Machine-learning estimates, not calculations

hexagonal Cr2AlC(0001) on cubic FeNi3(110) | ML-estimated r2SCAN+rVV10 | separation work: 5.42 J/m2
orthorhombic Fe3C(010) on cubic FeCo(110) | ML-estimated r2SCAN+rVV10 | separation work: 4.73 J/m2
hexagonal GaS(0001) on rhombohedral B6P(10-11) | ML-estimated r2SCAN+rVV10 | separation work: 1.03 J/m2
cubic RbCl(100) on cubic GaP(110) | ML-estimated r2SCAN+rVV10 | separation work: 0.25 J/m2
cubic SnF3(100) on B1 LiF(100) | ML-estimated r2SCAN+rVV10 | separation work: 0.24 J/m2
Pnma TiB(101) on C2/m AlNbO4(001) | ML-estimated r2SCAN+rVV10 (remark: this method failed a lab check: work of separation) | separation work: 2.05 J/m2
hexagonal Ti(0001) on tetragonal InGaP2(001) [zincblende (100)] | ML-estimated r2SCAN+rVV10 (remark: this method failed a lab check: work of separation) | separation work: 3.35 J/m2
tetragonal Hf3Ge2(111) on cubic MgAu(110) | ML-estimated r2SCAN+rVV10 | separation work: 2.35 J/m2
B3 BeTe(110) on rhombohedral CaSnF6(01-12) | ML-estimated r2SCAN+rVV10 | separation work: 0.81 J/m2
tetragonal Mo5Ge3(110) on delafossite PtCoO2(0001) | ML-estimated r2SCAN+rVV10 | separation work: 5.86 J/m2
Fm-3m ScAs(100) on Fm-3m SrS(100) | ML-estimated r2SCAN+rVV10 (remark: this method failed a lab check: work of separation) | separation work: 0.46 J/m2
Os(0001) coating on graphite-type C(0001) | ML-estimated r2SCAN+rVV10 (remark: this method failed its lab check) | ideal work of separation (W_sep): 0.59 J/m2
cubic KCl(110) on cubic MgSe2(100) | ML-estimated r2SCAN+rVV10 | separation work: 0.33 J/m2
cubic Laves phase MgCu2(100) on cubic CoSi(100) | ML-estimated r2SCAN+rVV10 | separation work: 2.72 J/m2
hexagonal Mg(10-11) on cubic TaIr3(110) | ML-estimated r2SCAN+rVV10 | separation work: 3.94 J/m2
3C-Ag(111) on orthorhombic Y3Ge5(010) | ML-estimated r2SCAN+rVV10 | separation work: 1.56 J/m2